Approximate values from a learned model for known or invented materials (not calculations)

When NiRh4Ti5 (P4/mmm, No. 123) is calculated with ML-r²SCAN, the wavelength at the reflectance minimum is 581 nm.

We ran ML-r²SCAN on In3IrLa (I-4, No. 82) and found that its wavelength at the reflectance minimum is 519 nm.

We ran ML-r²SCAN on Pd3AuSe6 (R3, No. 146) and found that its wavelength at the reflectance minimum is 663 nm.

When Ta3La4O4 (Amm2, No. 38) is calculated with ML-r²SCAN, the wavelength at the reflectance minimum is 527 nm.

When ScY2Ca3Te6 (C2/m, No. 12) is calculated with ML-r2SCAN+rVV10, the wavelength at the reflectance minimum is 667 nm.

We ran ML-r²SCAN on RuTiY (P4/nmm, No. 129) and found that its wavelength at the reflectance minimum is 503 nm.

We ran ML-r²SCAN on CrIrTi2 (P4mm, No. 99) and found that its wavelength at the reflectance minimum is 467 nm.

When Mg2CuPo2SbSe12 (I-4m2) is calculated with ML-r2SCAN+rVV10, the wavelength at the reflectance minimum is 512 nm.